crystal & space group & case & method & remark & result \\
\hline
Rb4Ir2PbO12 & P-31m & - & ML-r²SCAN & - & bulk modulus K 38 GPa \\
Ta3ZnC3 & P4/mmm & (110) surface & ML-r2SCAN+D4 & - & work function 3.8 eV \\
Nb₂ZrZnO₈ & P2 & hydrogen interstitial (Hᵢ) & ML-r2SCAN with HSE06 band edges & further charges may be stable & (0/−1) CTL above the VBM 4.4 eV \\
Rh₃H₅Th & P3̄m1 & (101̄1)-oriented surface & ML-r²SCAN & - & work function 4.2 eV \\
amorphous Al57Ti30Si13 oxide & - & - & an ML model of a learned potential & - & mass density 3.2 g/cm3 \\
CuYNb₆ & I4/mmm & - & ML-r²SCAN & - & bulk modulus K 134 GPa \\
MoZr₁₆Pb₁₅O₄₈ & P1 & - & ML-r²SCAN & - & shear elastic modulus 54 GPa \\
Zn₂NaSe₃ & P3̄m1 & Zn/Na site exchange, charge: 0 & ML-r²SCAN & - & total energy change on exchanging the positions of two nearby atoms 1.0 eV \\
a-AlSiYOx (Al:Si:Y = 61:29:10) & - & - & ML-r²SCAN & a learned potential made the glass & formation energy per atom -3.1 eV/atom \\
VOCl₃ & Pnma & (201)-oriented surface, from the bulk band edges & ML-r2SCAN+U & - & valence band maximum below the vacuum level 8.4 eV \\
WTaN₂ & P6₃/mmc & - & ML-r²SCAN & - & formation energy -0.7 eV/atom \\
amorphous Ge11S11Te42Se36 & - & - & an ML model of a learned potential & - & mass density 4.7 g/cm3 \\